* VNbCa2O6 (I4/m): ML-r²SCAN+U elastic constant C13 112 GPa